Surrogate-model predictions

We ran ML-predicted r2SCAN+rVV10 on Pnma ZrPtGe(100) on Pnnm PtGe2(110) and found that its work of separation is 3.27 J m-2. When P4/mbm Ta3B2(100) on Pa-3 MgSe2(110) is calculated with ML-predicted r2SCAN+rVV10 (remark: this method failed a lab check: work of separation), the work of separation is 2.79 J m-2. We ran ML-predicted r2SCAN+rVV10 on a SrMg2Bi2(0001)/magnesium antimonide (0001) junction and found that its work of separation is 1.37 J m-2. We ran ML-predicted r2SCAN+rVV10 on a tungsten carbide (10-11)/silver aluminum sulfide (110) junction (remark: this method failed a lab check: work of separation) and found that its work of separation is 2.09 J m-2. When P-3m1 BaMg2As2(10-11) on P-3m1 CaCd2Sb2(10-11) is calculated with ML-predicted r2SCAN+rVV10, the work of separation is 1.07 J m-2. When strontium(111)/lanthanum indate (001) is calculated with ML-predicted r2SCAN+rVV10 (remark: this method failed a lab check: a work of adhesion's change between two substrates), the work of separation is 2.33 J m-2. When a cubic strontium zirconate (100)/cubic carbon(100) junction is calculated with ML-predicted r2SCAN+rVV10, the work of separation is 2.22 J m-2. When indium(101)/barium fluoride (110) is calculated with ML-predicted r2SCAN+rVV10 (remark: this method failed a lab check: a work of adhesion's change between two substrates), the work of separation is 0.35 J m-2. We ran ML-predicted r2SCAN+rVV10 on a sodium(100)/tin dioxide (110) junction (remark: this method failed a lab check: work of separation) and found that its work of separation is 1.59 J m-2. We ran ML-predicted r2SCAN+rVV10 on a trinickel silicide (111)/lithium cobalt oxide (0001) junction (remark: this method failed a lab check: work of separation) and found that its work of separation is 0.95 J m-2. We ran ML-predicted r2SCAN+rVV10 on a hafnium disilicide (010)/tetragonal zirconia(100) junction (remark: this method failed a lab check: work of separation) and found that its work of separation is 2.67 J m-2. We ran ML-predicted r2SCAN+rVV10 on a HoRh(110)/platinum(110) junction and found that its work of separation is 4.5 J m-2. We ran ML-predicted r2SCAN+rVV10 on a Zr2InN(0001)/sodium hydride (100) junction (remark: this method failed a lab check: work of separation) and found that its work of separation is 0.9 J m-2. We ran ML-predicted r2SCAN+rVV10 on a Ti3O(10-10)/titanium diselenide (0001) junction and found that its work of separation is 2.14 J m-2. We ran ML-predicted r2SCAN+rVV10 on a Co2FeAl(110)/chromium(100) junction and found that its work of separation is 3.92 J m-2. We ran ML-predicted r2SCAN+rVV10 on an YbHg(100)/magnesium germanium arsenide (100) junction (remark: this method failed a lab check: work of separation) and found that its work of separation is 2.51 J m-2. When a SrHg(100)/Ba2Bi2O5(100) junction is calculated with ML-predicted r2SCAN+rVV10 (remark: this method failed a lab check: work of separation), the work of separation is 1.33 J m-2. When a monoclinic bismuth vanadate (110)/niobium pentoxide (001) junction is calculated with ML-predicted r2SCAN+rVV10, the work of separation is 0.93 J m-2. When Cmce CoGe2(110) on Fm-3m PaAs(100) is calculated with ML-predicted r2SCAN+rVV10, the work of separation is 2.67 J m-2. When a Si3Ge(112) [diamond structure (110)]/lanthanum rhodate (100) junction is calculated with ML-predicted r2SCAN+rVV10, the work of separation is 3.34 J m-2. When calcium(111)/niobium pentoxide (110) is calculated with ML-predicted r2SCAN+rVV10 (remark: this method failed a lab check: a work of adhesion's change between two substrates), the work of separation is 2.97 J m-2. We ran ML-predicted r2SCAN+rVV10 on an yttrium hexaboride (110)/silver copper sulfide (010) junction (remark: this method failed a lab check: work of separation) and found that its work of separation is 1.52 J m-2. We ran ML-predicted r2SCAN+rVV10 on an iron platinum (001)/hafnium tritelluride (001) junction and found that its work of separation is 2.15 J m-2. We ran ML-predicted r2SCAN+rVV10 on a V3Sn(110)/gallium arsenide (110) junction (remark: this method failed a lab check: work of separation) and found that its work of separation is 3.55 J m-2. When potassium(110)/tantalum monoboride (111) is calculated with ML-predicted r2SCAN+rVV10 (remark: this method has passed no lab check, and failed one on pairs that react), the work of separation is 1.06 J m-2. We ran ML-predicted r2SCAN+rVV10 on a Hf5Si3(10-11)/AlInP2(100) [zincblende (110)] junction (remark: this method failed a lab check: work of separation) and found that its work of separation is 2.19 J m-2. We ran ML-predicted r2SCAN+rVV10 on I4/mmm SnF4(001) on Cmcm SnSe(010) and found that its work of separation is 0.3 J m-2. We ran ML-predicted r2SCAN+rVV10 on a hexagonal gallium nitride (10-10)/thallium indium diselenide (100) junction and found that its work of separation is 0.55 J m-2. We ran ML-predicted r2SCAN+rVV10 on a hexagonal lanthanum(0001)/Ba3SnO(100) junction and found that its work of separation is 1.37 J m-2. We ran ML-predicted r2SCAN+rVV10 on P63/mmc Ti2AlC(0001) on P63/mmc K3Bi(10-10) (remark: this method failed a lab check: work of separation) and found that its work of separation is 1 J m-2. We ran ML-predicted r2SCAN+rVV10 on a magnesium diboride (0001)/ScPt(111) junction and found that its work of separation is 4.08 J m-2. When Pnma Ni3B(011) on Cmcm CrB(010) is calculated with ML-predicted r2SCAN+rVV10, the work of separation is 4.74 J m-2.